amorphous Si33.7Mg1.8O55.5N9 by ML-r²SCAN+rVV10 (remark: a learned potential made the glass) -> volumetric mass density 2.39 g/cm^3
C12H20OS4 (space group No. 2) by ML-r²SCAN+rVV10 -> formation energy from the elements -0.12 eV per atom